Machine-learning estimates, not calculations

monoclinic ZrTe3(10-1)/cubic LaCd(110) interface by ML-predicted r2SCAN+rVV10 -> work of separation 2 J/m²